Estimated by a model fitted to DFT

{"formula": "NiTe2(0001) (P-3m1)/Co(0001) (P63/mmc)", "xc": "ML-r2SCAN+rVV10", "work of separation per unit area [J m⁻²]": 2.01}
{"formula": "Ir(111) (Fm-3m)/FeNi(100) (P4/mmm)", "xc": "ML-r2SCAN+rVV10", "work of separation per unit area [J m⁻²]": 5.1}
{"formula": "LaPd3(100) (Pm-3m)/TaO2(100) (P42/mnm)", "xc": "ML-r2SCAN+rVV10", "work of separation per unit area [J m⁻²]": 1.43}
{"formula": "W(100) (Im-3m)/Y3Ge4(001) (Cmcm)", "xc": "ML-r2SCAN+rVV10", "work of separation per unit area [J m⁻²]": 3.41}
{"formula": "ThSe2(101) (Pnma)/Cu2CdSiTe4(110) (I-42m)", "xc": "ML-r2SCAN+rVV10", "work of separation per unit area [J m⁻²]": 0.47}
{"formula": "MgAu(111) (Pm-3m)/BaMoO3(110) (Pm-3m)", "xc": "ML-r2SCAN+rVV10", "work of separation per unit area [J m⁻²]": 1.19}
{"formula": "NbB2(10-11) (P6/mmm)/Cs2HgO2(101) (I4/mmm)", "xc": "ML-r2SCAN+rVV10", "remark": "this method failed a lab check: work of separation", "work of separation per unit area [J m⁻²]": 0.42}
{"formula": "NiSi(111) (Pnma)/YCuS2(100) (Pnma)", "xc": "ML-r2SCAN+rVV10", "remark": "this method failed a lab check: work of separation", "work of separation per unit area [J m⁻²]": 1.35}
{"formula": "Cmcm NbB(010) on Pnma Sr3SiO(010)", "xc": "ML-r2SCAN+rVV10", "remark": "this method failed a lab check: work of separation", "work of separation per unit area [J m⁻²]": 1.48}
{"formula": "F-43m ZrCoBi(110) on P212121 GeF2(011)", "xc": "ML-r2SCAN+rVV10", "work of separation per unit area [J m⁻²]": 1.36}
{"formula": "Ag(001) on baddeleyite-type HfO2(−111)", "xc": "ML-r2SCAN+rVV10", "remark": "this method failed a lab check: a work of adhesion's change between two substrates", "interface separation energy [J m⁻²]": 0.82}
{"formula": "Pt3Si(10-1) (C2/m)/CuAlO2(10-10) (P63/mmc)", "xc": "ML-r2SCAN+rVV10", "remark": "this method failed a lab check: work of separation", "work of separation per unit area [J m⁻²]": 1.38}
{"formula": "NaCl(100) (Fm-3m)/LaCuOSe(102) (P4/nmm)", "xc": "ML-r2SCAN+rVV10", "work of separation per unit area [J m⁻²]": 0.64}
{"formula": "CuInS2(101) (I-42d)/Zn3Mo2O9(001) (P21/m)", "xc": "ML-r2SCAN+rVV10", "work of separation per unit area [J m⁻²]": 0.75}
{"formula": "P-3m1 Sb2Te(0001) on I41/amd Mo2N(101)", "xc": "ML-r2SCAN+rVV10", "work of separation per unit area [J m⁻²]": 2.78}
{"formula": "CoGa(110) (Pm-3m)/InGaO3(11-20) (P63/mmc)", "xc": "ML-r2SCAN+rVV10", "remark": "this method failed a lab check: work of separation", "work of separation per unit area [J m⁻²]": 1.57}
{"formula": "Au(111) (Fm-3m)/Pa(110) (I4/mmm)", "xc": "ML-r2SCAN+rVV10", "work of separation per unit area [J m⁻²]": 3.29}
{"formula": "Al(001) on MoN(10−10)", "xc": "ML-r2SCAN+rVV10", "remark": "this method has passed no lab check, and failed one on pairs that react", "interface separation energy [J m⁻²]": 2.36}
{"formula": "ZrO2(001) (P42/nmc)/CaF2(110) (Fm-3m)", "xc": "ML-r2SCAN+rVV10", "work of separation per unit area [J m⁻²]": 0.99}
{"formula": "Al3Sc(111) on Na2O(110)", "xc": "ML-r2SCAN+rVV10", "remark": "this method failed a lab check: a work of adhesion's change between two substrates", "interface separation energy [J m⁻²]": 1.33}
{"formula": "Nb2Se(001) (C2/m)/HfRu(100) (Pm-3m)", "xc": "ML-r2SCAN+rVV10", "work of separation per unit area [J m⁻²]": 2.9}
{"formula": "Au(001) on ZnWO4(010) (wolframite structure)", "xc": "ML-r2SCAN+rVV10", "remark": "this method failed a lab check: a work of adhesion's change between two substrates", "interface separation energy [J m⁻²]": 0.61}
{"formula": "Li(110) (Im-3m)/Ca2Si(100) (Pnma)", "xc": "ML-r2SCAN+rVV10", "remark": "this method failed a lab check: work of separation", "work of separation per unit area [J m⁻²]": 0.99}
{"formula": "Mg(10-10) (P63/mmc)/Li3N(11-20) (P6/mmm)", "xc": "ML-r2SCAN+rVV10", "remark": "this method failed a lab check: work of separation", "work of separation per unit area [J m⁻²]": 1.34}